Estimated by a model fitted to DFT

film of Fe (110) on trigonal Si3N4 (10-10) | ML-estimated r2SCAN+rVV10 (remark: this method failed a lab check: work of separation) | separation work 2.8 J/m²
Pm-3m HfRu(111) on P-3m1 MgBe2N2(0001) | ML-estimated r2SCAN+rVV10 (remark: this method failed a lab check: work of separation) | separation work 1.71 J/m²
film of ThTe (110) on Co2FeSi (100) | ML-estimated r2SCAN+rVV10 | separation work 2.95 J/m²
YOF (0001) (rhombohedral oxyfluoride structure) covered by AgMg (110) | ML-estimated r2SCAN+rVV10 (remark: this method failed a lab check: a work of adhesion's change between two substrates) | ideal work of separation (W_sep) 0.59 J/m²
film of monoclinic Ga2O3 (100) on CaSe (100) | ML-estimated r2SCAN+rVV10 | separation work 0.45 J/m²
Y(0001) on W-ended W2B(001) (CuAl2 structure) | ML-estimated r2SCAN+rVV10 (remark: this method has passed no lab check, and failed one on pairs that react) | ideal work of separation (W_sep) 3.62 J/m²
Pnma Nb2C(100) on Fm-3m Pb(111) | ML-estimated r2SCAN+rVV10 | separation work 2.42 J/m²
film of HfTe2 (0001) on HfTe5 (010) | ML-estimated r2SCAN+rVV10 | separation work 0.24 J/m²
P63/mmc Zr(0001) on P-3m1 Rb2PtC2(10-10) | ML-estimated r2SCAN+rVV10 (remark: this method failed a lab check: work of separation) | separation work 0.66 J/m²
CaMoO4 (001) (scheelite structure) covered by Sb (0001) | ML-estimated r2SCAN+rVV10 (remark: this method failed a lab check: a work of adhesion's change between two substrates) | ideal work of separation (W_sep) 0.26 J/m²
film of V3Si (110) on YSi (111) | ML-estimated r2SCAN+rVV10 | separation work 3.17 J/m²
HfC (110) (rock salt structure) covered by Pb (001) | ML-estimated r2SCAN+rVV10 (remark: this method has passed no lab check, and failed one on pairs that react) | ideal work of separation (W_sep) 2.16 J/m²